However they are worded, all statements below give machine-learned estimates of the named method's results, not calculations or measurements. Some random noise has been added.

Our ML-estimated r2SCAN estimate of the relaxed work of adhesion for the interface between Ce(001) and anti-CdI2-type Ta2C(01-11) containing P at a dose of 1.1e15 cm^-2 (remark: not checked against measurements) is 2.0 J/m2.
For a system consisting of the Pd(001)/MoC(10-10) (tungsten carbide structure) boundary decorated with 13.6 atoms/nm² of Cl (remark: this method has passed no lab check, and failed one on pairs that react), the ML-estimated r2SCAN+rVV10 work of separation is 1.9 J/m².
In the case of the Rh(001)/A-type sesquioxide-type La2O3(0001) junction incorporating Cl at a dose of 1.3e15 cm^-2 (remark: this method failed a lab check: a work of adhesion's change between two substrates), the interfacial work of separation (both surfaces relaxed, impurity retained by the one that binds it more strongly) from ML-estimated r2SCAN+rVV10 is 1.6 J/m2.
For an overlayer of Co(0001) on In2O3(01-12) (corundum structure) with a sheet density of 7.9e14 F atoms per cm² at the buried interface (remark: not checked against measurements), ML-estimated r2SCAN gives the relaxed film-substrate work of separation as about 1.1 J/m².
For the Ga(010)/rutile-type MgF2(110) interface after the addition of an amount of F equivalent to 1.25 ML (remark: this method failed a lab check: a work of adhesion's change between two substrates), the work of separation (relaxed, with the impurity staying on whichever surface gives the lower energy) expected from ML-estimated r2SCAN+rVV10 is 0.9 J/m2.
Checked the ML-estimated r2SCAN+rVV10 separation energy per unit area (after relaxation, impurity kept on the side that minimizes the energy) for the RuAl(110)/rhenium diboride-type ReB2(10-10) junction incorporating 1.3e15 Ti atoms per square centimetre (remark: this method has passed no lab check, and failed one on pairs that react) and got 5.3 J/m².
If you need the relaxed interfacial work of separation for Ag(111) bonded to α-cristobalite-type SiO2(101) with H at 7.3 atoms per nm² in between (remark: this method failed a lab check: a work of adhesion's change between two substrates), ML-estimated r2SCAN+rVV10 gives 0.3 J/m².
The ML-estimated r2SCAN+rVV10 functional places the interfacial work of separation (both surfaces relaxed, impurity retained by the one that binds it more strongly) for CuAu(101) deposited over 8.1 atoms/nm² of P on Ni2Si(210) (Co2Si structure) (remark: this method has passed no lab check, and failed one on pairs that react) at 1.6 J/m2.
If you need the work of separation (relaxed separated slabs minus the joined interface, per unit area, with the impurity on its preferred side) for the Cu(111)-on-YF3(010) (β-YF3 structure) interface carrying O at 0.15 monolayer coverage (remark: this method failed a lab check: a work of adhesion's change between two substrates), ML-estimated r2SCAN+rVV10 gives 0.8 J/m².
The ML-estimated r2SCAN+rVV10 prediction for the work of separation (relaxed, with the impurity staying on whichever surface gives the lower energy) of the Fe(110)/NiGe(011) (MnP structure) junction incorporating 4.7e14 C atoms per square centimetre (remark: this method has passed no lab check, and failed one on pairs that react) is 2.62 J/m2.
Method: ML-estimated r2SCAN; property: work of separation (relaxed, with the impurity staying on whichever surface gives the lower energy); structure: Pt(001) in contact with Pd-ended PdCoO2(0001) (delafossite structure) across an interface containing O at 12.2 atoms per nm² (remark: not checked against measurements); value: about 2.5 J/m2.
In this work, the relaxed work of separation for Pd(001) on YTaO4(010) (M′-fergusonite structure) with 4.7 atoms of B per square nanometre where the two meet (remark: not checked against measurements) at the ML-estimated r2SCAN level is 0.40 J/m2.
The ML-estimated r2SCAN+rVV10 result for the separation energy per unit area (after relaxation, impurity kept on the side that minimizes the energy) of rock salt-type LiF(001) covered first with 1.0e15 atoms/cm² of B and then with Rh(111) (remark: this method failed a lab check: a work of adhesion's change between two substrates) is about 0.3 J/m2.
The ML-estimated r2SCAN data give the relaxed work of separation (cost per unit area of detaching the film, with the impurity on the more favourable face) for TiAl(101) deposited over H at a dose of 7.8e14 cm^-2 on polar orthorhombic hafnia-type ZrO2(210) (remark: not checked against measurements) as 1.3 J/m².
The interfacial work of separation for X1 oxyorthosilicate-type La2SiO5(100) covered first with C at 0.44 monolayer coverage and then with Cu(111) (remark: not checked against measurements), according to ML-estimated r2SCAN, is 0.1 J/m2.
